Estimated by a model fitted to DFT

F-43m GaP(110)/P42/mnm MnF2(110) junction by surrogate r2SCAN+rVV10 => separation work 0.67 J m-2
Im-3m Ta(100)/Pm-3m TiRe(100) junction by surrogate r2SCAN+rVV10 => separation work 5.73 J m-2
Fddd RuAl2(001)/R-3c IrF3(01-12) junction by surrogate r2SCAN+rVV10 => separation work 1.9 J m-2
La(111) on WO2(100) (tugarinovite structure) by surrogate r2SCAN+rVV10 (remark: this method has passed no lab check, and failed one on pairs that react) => ideal work of separation (W_sep) 2.24 J m-2
P63/mmc Sm(0001)/I4/mmm La2BiO2(103) junction by surrogate r2SCAN+rVV10 => separation work 1.8 J m-2
Pm-3m VRh3(110) on Cc Cu2GeSe3(010) by surrogate r2SCAN+rVV10 (remark: this method failed a lab check: work of separation) => separation work 3.28 J m-2
Pnma Ni2Si(101)/Fd-3m ZnCr2O4(110) junction by surrogate r2SCAN+rVV10 (remark: this method failed a lab check: work of separation) => separation work 1.89 J m-2
Ti(0001) on top of TaN-terminated ε-Fe2N-type Ta2N(10−11) by surrogate r2SCAN+rVV10 (remark: this method has passed no lab check, and failed one on pairs that react) => ideal work of separation (W_sep) 4.56 J m-2
P3m1 CuScS2(11-20) on Cmcm CaPtO3(011) by surrogate r2SCAN+rVV10 => separation work 1.73 J m-2
P63/mmc PtSn(10-10)/Pca21 CoAsS(120) junction by surrogate r2SCAN+rVV10 (remark: this method failed a lab check: work of separation) => separation work 1.21 J m-2
P4/mbm Nb3B2(111)/Pnma AlO2H(100) junction by surrogate r2SCAN+rVV10 (remark: this method failed a lab check: work of separation) => separation work 1.37 J m-2
P42/mnm IrO2(101)/Pc Ag2ZnSiO4(010) junction by surrogate r2SCAN+rVV10 (remark: this method failed a lab check: work of separation) => separation work 1.49 J m-2
I-4 Zr3Te(100)/Cc Cu2SnS3(010) junction by surrogate r2SCAN+rVV10 (remark: this method failed a lab check: work of separation) => separation work 2.78 J m-2
Pnma PdSi(011)/Pmc21 InGaN2(010) [wurtzite (10-10)] junction by surrogate r2SCAN+rVV10 (remark: this method failed a lab check: work of separation) => separation work 3.33 J m-2
P63/mcm Zr5Al3C(10-11) on P4/mmm FePt(001) by surrogate r2SCAN+rVV10 => separation work 4.19 J m-2
I4/mcm RbN3(001)/P4mm BaTiO3(100) junction by surrogate r2SCAN+rVV10 => separation work 0.62 J m-2
I4/mcm Zr2Si(001)/Pm-3m CoGa(110) junction by surrogate r2SCAN+rVV10 => separation work 3.67 J m-2
Fm-3m Ag(110)/Fm-3m Co2MnAl(110) junction by surrogate r2SCAN+rVV10 => separation work 2.69 J m-2
Pnma Ru2Si(001)/I-42m Zr3GeO8(101) junction by surrogate r2SCAN+rVV10 (remark: this method failed a lab check: work of separation) => separation work 1.76 J m-2
Fd-3m ZrW2(110)/R-3 Y6WO12(10-11) junction by surrogate r2SCAN+rVV10 (remark: this method failed a lab check: work of separation) => separation work 2.25 J m-2
Pm-3m CoGa(111)/P-1 Bi4O7(010) junction by surrogate r2SCAN+rVV10 (remark: this method failed a lab check: work of separation) => separation work 1.71 J m-2
P63/mmc Ti2AlC(0001)/Pna21 CdP2(100) junction by surrogate r2SCAN+rVV10 (remark: this method failed a lab check: work of separation) => separation work 2.56 J m-2
CuZn(110) on top of rock salt-type TiC(001) by surrogate r2SCAN+rVV10 (remark: this method has passed no lab check, and failed one on pairs that react) => ideal work of separation (W_sep) 2.26 J m-2
I4/mcm Co2B(110)/Cmcm TiSi2(010) junction by surrogate r2SCAN+rVV10 => separation work 4.89 J m-2